Estimates for ideal, clean interfaces

compound & theory & remark & work of separation per unit area [J/m2] \\
\hline
R32 Ni3Se2(10-11) on I-42d CdSiAs2(101) & ML-predicted r²SCAN+rVV10 & this method failed a lab check: work of separation & 0.56 \\
R-3m Bi2Te3(0001) on P2/c GdTaO4(001) & ML-predicted r²SCAN+rVV10 & - & 0.3 \\
Pm-3m SrMg(100)/P4/mmm TiAlN2(110) [rock salt (100)] stack & ML-predicted r²SCAN+rVV10 & - & 1.27 \\
I4/mmm In(110)/P6_3/mmc Zr(10-10) stack & ML-predicted r²SCAN+rVV10 & - & 2.51 \\
P-31m CaSb2O6(10-12) on P4/nmm WO3(001) & ML-predicted r²SCAN+rVV10 & - & 0.7 \\
Pnma PdGe(111) on Pm-3m SmRh(110) & ML-predicted r²SCAN+rVV10 & - & 2.64 \\
Pm-3m NdZn(100) on I4/mcm BaTe2(100) & ML-predicted r²SCAN+rVV10 & this method failed a lab check: work of separation & 1.83 \\
P6_3/mmc Tl(0001)/P4_132 Ta3Al2C(100) stack & ML-predicted r²SCAN+rVV10 & - & 1.9 \\
Fm-3m HfB12(100)/P6_3mc CdSe(11-20) stack & ML-predicted r²SCAN+rVV10 & this method failed a lab check: work of separation & 1.15 \\
R-3c Al2O3(01-12)/P2_12_12_1 ZnO2H2(001) stack & ML-predicted r²SCAN+rVV10 & - & 2.23 \\
Fd-3m LiGa(111)/P4mm PbTiO3(100) stack & ML-predicted r²SCAN+rVV10 & this method failed a lab check: work of separation & 1.64 \\
Cmcm La3TaO7(001)/P-43m Cu3TaS4(110) stack & ML-predicted r²SCAN+rVV10 & - & 0.95 \\